Surrogate-model predictions

With estimated HSE06 hybrid DFT, we obtain for the Y_Zr–Coᵢ pair in monoclinic HfZrO₄ (Pc) (ordered alloy) a binding energy of the complex (> 0 is attractive) for (Y_Zr–Coᵢ)⁰ formed from Y_Zr⁻¹ + Coᵢ⁺¹ of 0.31 eV.

With surrogate HSE06 hybrid DFT, we obtain for the Cd_Mg–V_O pair in rock-salt MgO a binding energy of the complex (> 0 is attractive) for neutral pair from neutral constituents of 1.17 eV.

With estimated HSE06 hybrid DFT, we obtain for the La_Al–V_Al pair in wurtzite AlN a binding energy of the complex (> 0 is attractive) for (La_Al–V_Al)⁻¹ formed from La_Al⁰ + V_Al⁻¹ of 1.08 eV.

Calculations on the Sc_B–Coᵢ pair in h-BN (P6₃/mmc) with ML-HSE06 hybrid DFT (remark: shallow levels aren't counted) yield a trap level Et − Ev (+1/0) of 3.53 eV.

With estimated HSE06 hybrid DFT, we obtain for Fe hopping between interstitial positions in polar orthorhombic HfO₂ (triply positive) a migration barrier of 2.98 eV.

Calculations on Mn hopping between interstitial positions in tetragonal ZrO₂ (singly positive) with estimated r2SCAN meta-GGA yield a migration barrier of 2.05 eV.

With surrogate HSE06 hybrid DFT, we obtain for the V_In–Crᵢ pair in bixbyite In₂O₃ (Ia-3) a binding energy of the complex (> 0 is attractive) for (V_In–Crᵢ)⁻¹ formed from V_In⁻³ + Crᵢ⁺² of 4.61 eV.

With ML-predicted HSE06 hybrid DFT, we obtain for the Hᵢ–Niᵢ pair in Ge-I a binding energy of the complex (> 0 is attractive) for EF at the CBM of 0.58 eV.

Calculations on As on Cu's site next to Y on Cu's site in Cu2O (Pn-3m) with ML-predicted HSE06 hybrid DFT yield a binding energy of the complex (> 0 is attractive) for EF at midgap of 0.37 eV.

Calculations on the Sn_C–Beᵢ pair in 4H-SiC with ML-predicted HSE06 hybrid DFT (remark: shallow levels aren't counted) yield a trap level Et − Ev (+2/0) of 2.11 eV.

Calculations on the Mo_Zr–Te_O pair in tetragonal ZrSiO₄ (I4₁/amd) with ML-estimated HSE06 hybrid DFT (remark: shallow levels aren't counted) yield a trap level Et − Ev (+6/+5) of 0.01 eV.

Calculations on the Ni_Zn–Ti_Zn pair in sphalerite ZnTe with ML-HSE06 hybrid DFT yield a binding energy of the complex (> 0 is attractive) for (Ni_Zn–Ti_Zn)⁻² formed from Ni_Zn⁻² + Ti_Zn⁰ of 0.04 eV.

Calculations on Te migration by the vacancy mechanism in NiSi2 (Fm-3m) (fluorite-type, on Ni's site, paired with a vacancy of Ni) with ML-predicted r2SCAN meta-GGA yield a migration barrier of 3.38 eV.

Calculations on vacancy-assisted diffusion of substitutional O on Co sites in fluorite-type CoSi₂ with surrogate r2SCAN meta-GGA yield a migration barrier of 3.63 eV.

With ML-predicted HSE06 hybrid DFT, we obtain for B on Ga's site next to Si on Ga's site in beta-Ga2O3 (C2/m) a binding energy of the complex (> 0 is attractive) for (B_Ga–Si_Ga)⁺² formed from B_Ga⁺¹ + Si_Ga⁺¹ of -0.13 eV.

With ML-predicted HSE06 hybrid DFT, we obtain for Te on O's site next to interstitial Li in cubic Y2O3 (Ia-3) a binding energy of the complex (> 0 is attractive) for (Te_O–Liᵢ)⁺¹ formed from Te_O⁰ + Liᵢ⁺¹ of 0.3 eV.

Calculations on vacancy-assisted diffusion of substitutional Fe on C sites in diamond-cubic C (doubly positive) with ML-predicted HSE06 hybrid DFT yield a migration barrier of 8.36 eV.

With ML-r2SCAN meta-GGA, we obtain for Hf hopping between interstitial positions in ordered zinc-blende InGaAs₂ (doubly positive) a migration barrier of 1.29 eV.

With estimated HSE06 hybrid DFT, we obtain for the Mn_In–Te_P pair in zinc-blende InP (F-43m) a binding energy of the complex (> 0 is attractive) for EF at midgap of 0.66 eV.

With ML-estimated r2SCAN meta-GGA, we obtain for vanadium hopping between interstitial positions in zinc-blende ZnS (singly positive) a migration barrier of 1.01 eV.

Calculations on vacancy-assisted diffusion of substitutional Y on Ti sites in anatase TiO₂ (net charge -5) with estimated HSE06 hybrid DFT yield a migration barrier of 2.32 eV.

With ML-r2SCAN meta-GGA, we obtain for vacancy-assisted diffusion of substitutional Sb on Cd sites in zinc-blende CdTe (singly negative) a migration barrier of 1.36 eV.

Calculations on the Fe_Ti–Mnᵢ pair in tetragonal SrTiO₃ (I4/mcm) with estimated HSE06 hybrid DFT (remark: shallow levels aren't counted) yield a trap level Et − Ev (0/-1) of 2.72 eV.

With ML-predicted HSE06 hybrid DFT, we obtain for N on O's site next to interstitial O in α-quartz SiO2 (P3221) a binding energy of the complex (> 0 is attractive) for neutral pair from neutral constituents of 2.02 eV.